Values estimated by a neural network for materials that may not exist (not calculations):

ML-DFT (r2SCAN) predicts that a crystalline Zr₃TaN₄ gate electrode on a-ZrO₂, with 4.5 O/nm² at the interface (remark: a learned potential made the glass; this method failed a lab check) has a WF_eff of 3.90 eV. ML-hybrid DFT (HSE06) gives the (101) facet of WS₂I₂O₇ (Pm, #6) (from the bulk band edges) an ionization energy of 6.99 eV. ML-hybrid DFT (HSE06) predicts that Bi₂₄VSb₇S₄₈ (P1, #1) has an estimated E_gap of 1.59 eV. ML-DFT (r2SCAN) gives K₂SiF₆ (P3̄m1, #164) a static k value of 5.82.